ML-r2SCAN meta-GGA gives a (1 1 1)-oriented Mg32BC15 surface (space group No. 229) a workfunction of 3.34 eV.
ML-r2SCAN+rVV10 with HSE06 band edges gives single-layer Bi2Te3/Sb (0001) (remark: this method failed a lab check) an n-type Schottky barrier height of -0.66 eV.
ML-r2SCAN meta-GGA predicts that Sc7Ti2Si4N (space group No. 194) has an electrical resistivity at 300 K of 136 μΩ·cm.
ML-r2SCAN meta-GGA gives Li4WPdO6 (space group No. 5) an effective hole mass of 6.5 m_e.
an ML model of a learned potential predicts that amorphous Si0.53Al0.47OxNy (N/(N+O) = 0.24) has a density of 2.71 g/cm3.
ML-HSE06 hybrid DFT gives PdCuAg4 (space group No. 12) a predicted energy gap of 0.00 eV.
ML-r2SCAN meta-GGA predicts that Tc solute in Al at 550 K has a grain-boundary segregation free energy ΔG_seg of -0.28 eV.
ML-r2SCAN+rVV10 predicts that amorphous As20Se34Te46 (remark: a learned potential made the glass) has a Young's modulus of 16.9 GPa.
ML-r2SCAN+rVV10 with HSE06 band edges gives the interface between Sb (0001) and tetragonal zirconia-type ZrO2 (101) an n-type Schottky barrier height of 1.91 eV.
ML-r2SCAN meta-GGA gives BaSi(GaO3)2 (space group R-3) an effective hole mass of 2.91 m_e.
ML-r2SCAN meta-GGA predicts that amorphous SiO2/HfO2 with an oxide layer of 75% Sc and 25% W (remark: a learned potential made the glass; this method failed a lab check; the HfO2 is largely crystalline) has a threshold voltage shift ΔVth of -0.123 V.
ML-r2SCAN+rVV10 gives BiOBr (001) [P4/nmm] on GaN (110) [F-43m] (remark: this method failed a lab check) an interface separation energy of 0.38 J m⁻².
ML-r2SCAN+U gives TiTa3O6 (space group No. 148) a static relative permittivity of 20.4.
ML-r2SCAN+rVV10 gives bilayer Ta3Cl8 (remark: this method failed a lab check) a separation work of 0.234 J m⁻².
ML-r2SCAN+rVV10 gives amorphous Si–N–H (48 at.% Si, 14 at.% N and 38 at.% H, 1.639 g/cm3) (remark: a learned potential made the glass) a Young's modulus of 40.5 GPa.
ML-r2SCAN+rVV10 on a learned potential's paths predicts that migration of the tellurium vacancy in ZnTe2 (space group No. 205) (ion charge: -2, path: the easiest) has an E_mig of 0.76 eV.
ML-r2SCAN meta-GGA gives Au2Al2SeS3 (space group C2) a direction-averaged coefficient of linear thermal expansion (CLTE) at 300 K of 8.3 ×10⁻⁶ K⁻¹.
ML-r2SCAN meta-GGA gives a dilute Ba solute in La (space group P63/mmc) a ΔH_sol (elemental solute reference) of 0.49 eV.
ML-r2SCAN meta-GGA gives (Ce,Th)Ox-inserted amorphous SiO2/HfO2 (inserted cations: 50% Ce, 50% Th) (remark: a learned potential made the glass; this method failed a lab check; the HfO2 is largely crystalline) a threshold voltage shift ΔVth of -0.456 V.
ML-r2SCAN meta-GGA predicts that a ScRh/ZnSe (001) Schottky junction has an interface energy of 0.18 J m⁻².
ML-r2SCAN+rVV10 predicts that a (0 1 0)-oriented SnPtO4 surface (space group No. 65) has a VBM depth below vacuum of 6.91 eV.
ML-r2SCAN meta-GGA predicts that HfTiWO7 (space group No. 63) has an enthalpy of formation of -2.98 eV per atom.
ML-r2SCAN+U gives a (0 0 1)-oriented BeNiGeO4 surface (space group No. 91) a VBM depth below vacuum of 6.18 eV.
ML-r2SCAN+rVV10 gives Ti5Te4 (110) [I4/m] on BiVO4 (010) [C2/c] (remark: this method failed a lab check) an interface separation energy of 0.98 J m⁻².